# Surrogate-model predictions for real and hypothetical materials (not calculations)

| crystal | space group | functional | ħω_p (intraband, unscreened) [eV] |
|---|---|---|---|
| Ti6AgGa2 | C2/m, No. 12 | ML-r²SCAN | 2.51 |
| TiNiZnIn | F-43m, No. 216 | ML-r²SCAN | 4.16 |
| PaSn8BiTe10 | R3, No. 146 | ML-r2SCAN+rVV10 | 1.05 |
| Co2ZrIn | Fm-3m | ML-r²SCAN | 3.69 |
| Hf2Ti10Nb5Fe3 | Amm2, No. 38 | ML-r²SCAN | 2.40 |
| YTi3C2Te2 | P3m1, No. 156 | ML-r²SCAN | 2.96 |
| CuPbGa | F-43m | ML-r²SCAN | 8.14 |
| Ti2SrSi2 | P42mc | ML-r²SCAN | 1.73 |
| MgLi2Al | Fm-3m, No. 225 | ML-r²SCAN | 6.84 |
| ScTaGa | P6_3/mmc, No. 194 | ML-r²SCAN | 3.76 |
| Hf4Be15Zn2Pt12Rh12 | C2/m, No. 12 | ML-r²SCAN | 4.16 |
| La3RhLi2 | P4/mmm, No. 123 | ML-r²SCAN | 3.40 |
| Yb3Sc2Al6Ni3Sb2S | P4/nmm, No. 129 | ML-r²SCAN | 2.47 |
| Y2CaC | R-3m, No. 166 | ML-r²SCAN | 2.24 |
| BaLa7Ga12Si4 | P4/m | ML-r²SCAN | 2.57 |
| Mg2TiV6 | P6/mmm, No. 191 | ML-r²SCAN | 2.50 |
| BaThAl | C2/m, No. 12 | ML-r²SCAN | 2.44 |
| SrY2Be3Si2Ag3 | Pmm2, No. 25 | ML-r²SCAN | 3.38 |
| Ca4AlSi3 | Imm2, No. 44 | ML-r²SCAN | 2.34 |
| Y2RhCu | Fm-3m, No. 225 | ML-r²SCAN | 5.56 |
| HfCuAu | P4/mmm, No. 123 | ML-r²SCAN | 3.19 |
| SrCu2AlSi | Imm2, No. 44 | ML-r²SCAN | 4.98 |
| Ir3AlGa2 | P-3m1, No. 164 | ML-r²SCAN | 4.64 |
| TbNb6Si6 | P6/mmm, No. 191 | ML-r²SCAN | 2.68 |